Formula  Symmetry  Functional  Remark  Maximum zone-center phonon frequency (no LO-TO splitting) [cm⁻¹]
Si₄TeS₃  P1̄, triclinic  ML-r2SCAN+rVV10  without LO-TO splitting  525
Ca₂SnSe₃  P3̄m1, trigonal  ML-r2SCAN+rVV10  without LO-TO splitting  236
BaYAuSe2S  Cmcm  ML-r2SCAN+rVV10  without LO-TO splitting  258
Mg₂Sn₂AsP₃  P4/nmm, tetragonal  ML-r2SCANh  without LO-TO splitting  367
HfTiO4  P21/c  ML-r2SCANh  without LO-TO splitting  827
Y2Ge2O7  Fd-3m  ML-r2SCAN  without LO-TO splitting  757
CsSrGeO3(OH)  P21  ML-r2SCANh  without LO-TO splitting  2877
Ag3AsS3  R3c  ML-r2SCAN+rVV10  without LO-TO splitting  365
Ba₂InAsS₅  Cmc2₁, orthorhombic  ML-r2SCAN+rVV10  without LO-TO splitting  360
Rb₄Ca₃Pb₃Au₆S₁₄  R3m, rhombohedral  ML-r2SCAN+rVV10  without LO-TO splitting  372
K₃Y₃USe₈  R3̄m, rhombohedral  ML-r2SCAN+rVV10  without LO-TO splitting  211
Ge3SSe2  P3m1  ML-r2SCAN+rVV10  without LO-TO splitting  266
LaPaO4  P2221  ML-r2SCAN  without LO-TO splitting  652
Ba₅Ga₂N₄  Cmce, orthorhombic  ML-r2SCAN  without LO-TO splitting  541
Zn₄B₂Te₂S₅  C2, monoclinic  ML-r2SCAN  without LO-TO splitting  719
Na3Fe(BO3)2  P21/c  ML-r2SCAN+U  without LO-TO splitting  1366